Estimates from a network trained on simulations for real and hypothetical materials (not calculations)

Compound	Method	Remark	Hole barrier from the first layer into the second [eV]
AgTa$_{x}$Sb$_{1-x}$O$_{3}$ (x = 0.75)/NaNb$_{x}$Sb$_{1-x}$O$_{3}$ (x = 0.75) heterojunction on K$_{0.5}$Ag$_{0.5}$TaO$_{3}$(001)	an ML model of a dielectric-dependent hybrid+SOC	this method failed a lab check	0.49
β-Al0.75In0.5Ga0.75O3/β-In0.25Ga1.75O3 on β-Al0.75Ga1.25O3(−201)	an ML model of a dielectric-dependent hybrid+SOC	this method failed a lab check	0.17
Ba$_{x}$Pb$_{1-x}$HfO$_{3}$ (x = 0.5)/SrSnO$_{3}$ heterojunction on PbHfO$_{3}$(001)	an ML model of a dielectric-dependent hybrid+SOC	this method failed a lab check	1.03
β-(In$_{x}$Ga$_{1-x}$)$_{2}$O$_{3}$ (x = 0.25)/β-Al$_{1.25}$In$_{0.25}$Ga$_{0.5}$O$_{3}$ heterojunction on β-Al$_{0.75}$In$_{0.25}$GaO$_{3}$($\bar{2}$01)	an ML model of a dielectric-dependent hybrid+SOC	this method failed a lab check	0.48